These calculated values have been blurred a little, so none is exact.

In the approximate r2SCAN meta-GGA description of the Cd–Te complex (CdGa–TeP) in 3C-GaP, the lowest energy found relative to the nearest-neighbour configuration for defects 4.52 Å apart in charge state 0 is about 0.30 eV.
For the lowest energy found relative to the nearest-neighbour configuration for defects 5.13 Å apart in charge state +2 for the Mo–Zn complex (MoIn–ZnIn) in c-In2O3, the approximate r2SCAN meta-GGA value is 0.59 eV.
In approximate r2SCAN+rVV10 with HSE06 band edges, the CBO (PtSTe − WSi2N4) associated with a PtSTe/WSi2N4 van der Waals heterostructure is about -1.08 eV.
The value we adopt for the approximate r2SCAN meta-GGA upper limit on E_mig for (1 0 0) in-plane diffusion of migration of the Sb interstitial in θ-Al2O3 (C2/m, q = +5) is about 3.73 eV.
If you need the migration barrier along [0 0 1] for diffusion of N-site C via N vacancies in orthorhombic Si2N2O (Cmc21, q = 0), approximate HSE06 hybrid DFT gives 5.3 eV.
At the approximate r2SCAN meta-GGA level, the partitioning energy (bulk In0.5Ga0.5P minus bulk GaAs) for B substituting for Ga or In at the In0.5Ga0.5P/GaAs(001) interface (1.56×10¹⁴ cm⁻²) is about 0.0 eV.
System: N at the Se position (NSe) in 2H-WSe2; functional: approximate HSE06 hybrid DFT; transition level ε(-/0) measured down from the CBM: about 1.4 eV.
Property: metastable transition level ε(3-/2-) measured from the VBM; system: C at the Al position (CAl) in sapphire (Al2O3) (remark: the host may rearrange around C_Al(-3)); approximate HSE06 hybrid DFT value: 6.45 eV.
With exchange and correlation described by approximate r2SCAN meta-GGA, the transition level ε(0/+) measured from the VBM for the C–Fe complex (C_Si–Fe_i) in diamond cubic Si (Fd-3m) is 0.35 eV.
Next is migration of the Hf interstitial in wurtzite BeO (P63mc, q = +4), where approximate r2SCAN meta-GGA puts the 3D migration energy Em (upper bound) at about 1.76 eV.
With the approximate r2SCAN meta-GGA functional, the lowest energy found relative to the nearest-neighbour configuration for defects 3.45 Å apart in charge state +3 for the Sb–vacancy complex (SbGe–VO) in rutile GeO2 works out to about -0.75 eV.
Result for the Al–Lu complex (AlHf–LuHf) in monoclinic HfO2 (P21/c), approximate HSE06 hybrid DFT level, metastable transition level ε(2-/-) measured down from the CBM: 4.45 eV.
If you need the complex binding energy (neutral pair from neutral constituents, energy released on pairing) for the Mg–Zr complex (MgAl–ZrAl) in alpha-Al2O3 (R-3c), approximate HSE06 hybrid DFT gives 6.30 eV.
For the CBO (WSSe − PbI2) of a WSSe/PbI2 van der Waals heterostructure, approximate r2SCAN+rVV10 with HSE06 band edges yields 1.0 eV.
